Surrogate-model predictions

Task: estimate the ML-estimated HSE06 result for Sc on Sn's site next to interstitial Ni in rutile SnO2 [P42/mnm].
Answer: binding energy (positive if they attract) (between neutral defects) 2.73 eV

Q: What does surrogate HSE06 give for Ru migration by the interstitial mechanism in Si2N2O [Cmc21] (orthorhombic, charge +2)?
A: The migration barrier is 0.83 eV.

Task: estimate the ML-estimated HSE06 result for Al on Si's site next to Au on Si's site in diamond cubic Si [Fd-3m] (remark: shallow levels aren't counted).
Answer: transition level above valence band (-1/-2) 1.09 eV

Q: What does ML-predicted HSE06 give for substitutional S on the Ge site next to substitutional P on the Si site in zinc-blende SiGe (chemically ordered alloy)?
A: The binding energy (positive if they attract) (between neutral defects) is 1.12 eV.

Q: What does estimated HSE06 give for substitutional Mg on the Be site next to substitutional Mg on the Be site in α-beryllium oxide?
A: The binding energy (positive if they attract) (Fermi level at mid-gap) is -0.07 eV.

Q: What does ML-HSE06 give for a Ga vacancy next to substitutional Y on the Ga site in wurtzite gallium nitride?
A: The binding energy (positive if they attract) (Y_Ga(0) + v_Ga(-1) → Y_Ga–v_Ga(-1)) is 0.53 eV.

Q: What does ML-estimated HSE06 give for substitutional Si on the Ga site next to substitutional In on the Ga site in zinc-blende gallium phosphide [F4̄3m]?
A: The binding energy (positive if they attract) (between neutral defects) is 0.05 eV.

Task: estimate the ML-HSE06 result for Bi hopping between interstitial positions in tetragonal zirconia [P4₂/nmc] (3+ charge state).
Answer: migration barrier 1.96 eV